Approximate values from a learned model for materials that may not exist (not first-principles results).

ML-RPBE run on Pd6YBi11 intermetallic [C2, No. 5], (10-1) face finished: energy of adsorption of OH (GGA-RPBE) = -0.42 eV
ML-r2SCAN with HSE06 band edges run on c-BN(110) covered by TiSb2 (remark: this method failed a lab check) finished: n-type Schottky barrier height = 2.87 eV
ML-DFT-r2SCAN run on Ca3IrGa3La2 intermetallic [P4/mnc, No. 128] finished: formation energy per atom = -0.56 eV/atom
ML-DFT-r2SCAN run on V2Co3Ga2 intermetallic [R-3m, No. 166], (0001) face finished: WF = 4.61 eV
ML-DFT-PBEsol run on SrLaScZrO6 [Pc] finished: shear modulus μ = 82 GPa
an ML model of a dielectric-dependent hybrid with spin–orbit coupling run on junction between PbZrO3 and KTaO3, (001) orientation, at the in-plane lattice constant of Ba0.5Pb0.5Zr0.25Sn0.75O3 (remark: this method failed a lab check) finished: CBO (KTaO3 − PbZrO3) = -0.67 eV
ML-r2SCAN+rVV10 with HSE06 band edges run on Pnma YScO3(110)/I4_1/amd ScVO4(101) heterointerface, fit 3 finished: VBO (YScO3 − ScVO4) = 0.84 eV
ML-DFT-r2SCAN run on K2SiF6 [Fm-3m, No. 225] finished: static relative permittivity = 4.76
ML-DFT-r2SCAN run on amorphous Zr61Si26Ti13 oxide (remark: a learned potential made the glass) finished: static dielectric constant = 16.6
ML-DFT-r2SCAN run on CsSc(CO3)2 (0001) [R-3, No. 148] finished: IP = 4.40 eV
ML-DFT-r2SCAN run on C4H6O3N2 [P212121] finished: conduction-band effective mass = 7.0 m0
ML-DFT-r2SCAN run on CaCrMnP2 [Pmmm] finished: bulk modulus = 62 GPa
ML-HSE06 with spin–orbit coupling run on junction between In0.5Al0.1875Ga0.3125As and In0.5Al0.5As0.25P0.75, (001) orientation, at the in-plane lattice constant of InP (remark: this method failed a lab check) finished: CBO (In0.5Al0.5As0.25P0.75 − In0.5Al0.1875Ga0.3125As) = 0.53 eV
ML-r2SCAN+rVV10 with HSE06 band edges run on Fm-3m YSe(100) on Pmn21 Ag2ZnSiS4(010) (remark: this method failed a lab check) finished: n-type Schottky barrier height = 0.27 eV
ML-r2SCAN with HSE06 band edges run on H-terminated diamond(001) covered by ScNiGa2 (remark: this method failed a lab check) finished: n-type Schottky barrier height = 4.77 eV
ML-DFT-r2SCAN run on silver vanadium oxide (Ag3VO4) [Pnma, No. 62], at T = 300 K finished: kL (no isotope scattering) = 0.69 W/(m·K)